Approximate values: calculated results with some random noise added.

Entry for P substituting for Si in plane 4 (site 8, 4 Si neighbors) at the a-Ti0.50Si0.50/Si interface, wide sample 1: approximate HSE06 (VASP, unrelaxed) E_seg relative to the bulk = about -0.24 eV.
For an aluminum–arsenic defect pair (AlGe–AsGe) in rutile germanium dioxide (P42/mnm), the binding energy (isolated defects minus complex) for neutral pair from neutral constituents expected from approximate HSE06 hybrid DFT is 3.76 eV.
The approximate HSE06 hybrid DFT value of the E_CBM - E(−/0) for a boron–calcium defect pair (BAl–CaAl) in 2H-aluminum nitride is 3.97 eV.
As for Li3Sb(111) on a CdAs2(100) substrate, the band offset VBM(Li3Sb) − VBM(CdAs2) with approximate r2SCAN+rVV10 with HSE06 band edges comes out at 1.22 eV.
Going by approximate r2SCAN+rVV10 with HSE06 band edges, the band offset VBM(WSTe) − VBM(MoSTe) for MoSTe on WSTe (remark: this method failed a lab check: barrier for holes) should be about 0.13 eV.
This section concerns bromine diffusing interstitially in rhombohedral yttrium oxyfluoride (q=-1) (remark: In r2SCAN a form with the displaced host atom further from the guest, or the host further rearranged, lies up to 0.3 eV below the lowest compact form), whose barrier to migration along the (0 0 1) plane in approximate r2SCAN meta-GGA is 0.70 eV.
Approximate HSE06 hybrid DFT predicts the binding energy (isolated defects minus complex) for neutral pair from neutral constituents for Mg on Ti's site next to a vacancy of O in tetragonal SrTiO3 (I4/mcm) (remark: sensitive to the host's soft mode; the perfect host can distort, which the reference lacks; the host may rearrange around Mg_Ti(0)) to be about 5.7 eV.
The E_mig for 3D diffusion for platinum diffusing interstitially in zinc blende gallium phosphide (q=0), according to approximate HSE06 hybrid DFT, is 0.9 eV.
Density functional theory with approximate PBE0 puts the metastable E(+/2+) - E_VBM for a substitutional sulfur impurity at the oxygen site (SO) in monoclinic hafnium oxide (P21/c) at about 3.1 eV.
As for tungsten diffusing interstitially in diamond-cubic germanium (q=0) (remark: At the highest saddle the closed shell isn't the lowest electronic state; If the spin changes on the way, to 2 unpaired electrons, the barrier in r2SCAN in the smaller cell could be as low as 0.76 eV; If the spin changes on the way, to 4 unpaired electrons, the barrier in r2SCAN in the smaller cell could be as low as 0.84 eV), the E_mig for 3D diffusion with approximate HSE06 hybrid DFT comes out at about 1.8 eV.
For the band offset VBM(KNbO3) − VBM(SrZr0.25Ti0.75O3) for KNbO3/SrZrxTi1−xO3 (x = 0.25), pseudomorphic on SrTiO3(001), the approximate dielectric-dependent hybrid + SOC value is about 0.3 eV.
The approximate r2SCAN+rVV10 with HSE06 band edges prediction for the n-type Schottky barrier of a Sr(0001) contact to CaUO4(01-12) (remark: this method failed a lab check: a barrier's change between two metals on one substrate) is 0.53 eV.
What does approximate HSE06 + SOC give for the band offset CBM(Si0.5Ge0.5) − CBM(Ge) of Ge/Si1−xGex (x = 0.5), pseudomorphic on Si(110)? about -0.25 eV.
Note on SnS(100) on an InAs(110) substrate: band offset VBM(SnS) − VBM(InAs) with approximate r2SCAN+rVV10 with HSE06 band edges is about 0.5 eV.
For reference, the approximate HSE06 hybrid DFT barrier to migration along the (0 0 1) plane for ruthenium diffusing interstitially in hexagonal lanthanum oxide (q=+1, unpaired electrons: 1) is 2.4 eV.
For As on Si's site next to N on C's site in 4H-SiC (P63mc), we find the approximate HSE06 hybrid DFT binding energy (isolated defects minus complex) for neutral pair from neutral constituents to be 1.34 eV.
